Properties predicted by machine learning for known or invented materials:

* Ir₃Fe₅Ga₂Cd (space group P2₁2₁2₁, #19): ML-PBEsol predicted band gap 0.0 eV
* amorphous Ge–Sb–Te–Se (19 at.% Ge, 33 at.% Sb, 7 at.% Te and 41 at.% Se): ML-r²SCAN with HSE06's shift (remark: a learned potential made the glass; this method failed a lab check) predicted optical gap E_opt from Tauc extrapolation 0.7 eV
* Mg7Al7In11Te14As2Se17 (space group P-1): ML-r²SCAN and r²SCAN+rVV10 ε(0) 9
* ordered Cd₀.₅Zn₀.₅S (space group R32, #155), 300 K: ML-r²SCAN+rVV10 lattice thermal conductivity κ_pure of isotopically pure material 3 W/(m K)
* largely disordered LuZr on amorphous Al2O3: ML-r²SCAN (remark: a learned potential made the glass; this method failed a lab check) effective work function (EWF) 3.4 eV
* F-43m ZnS(110) on R-3 MgTiO3(01-12): ML-r²SCAN+rVV10 with HSE06 band edges valence band discontinuity ΔEv (positive if higher in ZnS) 2.0 eV
* Sn₇Be₈HfSb₁₆(105) slab (space group I4̄, #82): ML-r²SCAN surface energy 0.7 J m⁻²
* rhombohedral RbTbS₂(101̄4) covered by bct In(110), lattice match 2: ML-r²SCAN+rVV10 (remark: this method failed a lab check) work of separation (WoS) 0.5 J m⁻²
* C₂₄H₂₀I₂O₁₂ (space group P1̄, #2): ML-r²SCAN+rVV10 hole effective mass 7 m_e
* Pd₇AgCa₄S₁₁ (space group P4/mmm, #123): ML-HSE06 predicted band gap 0.0 eV
* NbHf₂GaO₈ (space group I4/mcm, #140): ML-r²SCAN ε∞ (r2SCAN) 5.2
* In5P3Te3 (space group P2221): ML-r²SCAN+rVV10 heat of formation -0.4 eV atom⁻¹
* Fr2NaAlSb2 (space group Ibam), Na vacancy, in the growth that favours it most: ML-r²SCAN with HSE06 band edges (remark: further charges may be stable) defect formation energy at mid-gap 0.2 eV
* SnSrO₃(101̄4) slab (space group R3̄, #148), from the bulk band edges: ML-r²SCAN ionization energy 6.6 eV
* amorphous SiO2/HfO2 with an oxide layer of 75% Sn and 25% Be: ML-r²SCAN (remark: a learned potential made the glass; this method failed a lab check; the HfO2 is largely crystalline) threshold voltage shift 0.00 V
* Pd₂Ca (space group Fd3̄m, #227): ML-r²SCAN predicted band gap 0.0 eV
* Lu8In3Co2MoIr (space group Cm): ML-r²SCAN unscreened plasma frequency 1.9 eV
* crystalline W3Nb on amorphous HfO2 with 2 O/nm² between them: ML-r²SCAN (remark: a learned potential made the glass) work of adhesion Wad for rigid separation 3.2 J m⁻²
* amorphous Co–P–C (60 at.% Co, 29 at.% P and 11 at.% C): ML-r²SCAN (remark: a learned potential made the glass) ρ 7.1 g/cm^3
* orthorhombic AgCu₂PS₄(010)/cubic SrTiO₃(100) interface: ML-r²SCAN+rVV10 with HSE06 band edges valence band discontinuity ΔEv (positive if higher in AgCu₂PS₄) 0.8 eV
* Ga3ScAs4 (space group P-43m), neutral Ga vacancy, Ga-rich: ML-r²SCAN+rVV10 ΔEf 3.6 eV
* SnMnZn₂O₆ (space group R3m, #160), 300 K: ML-r²SCAN+U lattice thermal conductivity κ_pure of isotopically pure material 6 W/(m K)
* crystalline CdRuN₂ on Al₂O₃: ML-r²SCAN (remark: a learned potential made the glass) work of adhesion Wad for rigid separation 1.3 J m⁻²
* RhFe₆Zn (space group Cmm2, #35): ML-r²SCAN electron-phonon resistivity at 300 K 14 uOhm cm